Estimates, from a fitted model

Columns: ML-estimated bulk modulus [GPa]; ML-estimated Young's modulus E [gigapascals]; ML-estimated highest optical phonon frequency [cm⁻¹]
In$_6$O | 40, 43, 299
RbCrH$_4$P$_4$O$_{10}$ | 31, 47, 2185
Ba3PO1.92N2.88 | 73, 77, 1262
VCo | 200, 190, 236
Ru(MgO$_2$)$_2$ | 140, 160, 725
Ho6SnBi2 | 61, 80, 166
Ta$_{1.6}$H$_{0.94}$Ru$_{0.4}$ | 230, 270, 1039
CaTi(GeO3)3 | 110, 130, 926
BaC$_2$CoO$_6$ | 68, 78, 1465
GdCoO$_3$ | 180, 240, 669
YLaH$_6$ | 72, 110, 1574
LiWO$_2$ | 170, 220, 613
MgTeH$_2$O$_5$ | 77, 130, 2365
LaZr$_3$AsP$_4$ | 100, 150, 373
Al$_2$Si$_{0.935}$O$_{4.408}$F$_{1.32}$H$_{0.68}$ | 140, 240, 1681
Re$_3$Ni$_7$ | 260, 320, 270
Sm$_{0.75}$Yb$_{0.25}$P | 100, 130, 297
DySeSi | 71, 110, 364
LaP$_{11.85}$Os$_4$S$_{0.15}$ | 190, 270, 512
Nb0.39Mo0.61B2 | 290, 490, 853
K$_2$Li$_{14}$Hf$_3$O$_{14}$ | 90, 150, 734
Na2Be3TeBr12 | 12, 15, 475
Ni$_{0.99}$Fe$_{0.01}$SiO$_3$ | 140, 190, 1028
Ni(FeSb$_3$)$_4$ | 90, 150, 265